Formula & Method & Remark & Static dielectric constant ε0 \\
\hline
amorphous B76Ta24 oxide & ML-r²SCAN & a learned potential made the glass & 6.8 \\
glassy Si–Y–O (27.6 at.% Si, 6.9 at.% Y and 65.5 at.% O) & ML-r²SCAN & a learned potential made the glass & 6.0 \\